# Predictions of a model fitted to DFT for possibly hypothetical materials

When CuCdAlO₃ (space group Cm) is calculated with ML-r²SCAN+rVV10, the estimated E_gap is 0.41 eV.
When Ti₃VRh₂ (space group P4/mmm) is calculated with ML-r2SCAN meta-GGA, the estimated E_gap is 0.00 eV.
We ran ML-r²SCANh on K₂RbLa₂V₃O₁₂ (space group C2/c) and found that its estimated E_gap is 4.85 eV.
We ran ML-r²SCAN+rVV10 on B₇H₉ClN₄O₂ (space group P1̄) and found that its estimated E_gap is 4.54 eV.